Estimates for ideal, clean interfaces

cadmium(0001) on a Nb<sub>5</sub>N<sub>6</sub>(0001) substrate by ML-estimated r2SCAN+rVV10 → interfacial work of separation 1.65 J/m²